Values estimated by a neural network (not simulated directly).

Within ML-r²SCAN+rVV10 shifted to the HSE06 gap, C8H8N2O4Se2 (P2_1/c, monoclinic) is found to have an optical constant n at 589 nm of 1.99.
BiBr3 (P-31m) was studied in ML-r²SCAN shifted to the HSE06 gap + spin-orbit coupling, where its optical constant n at 589 nm equals 2.66.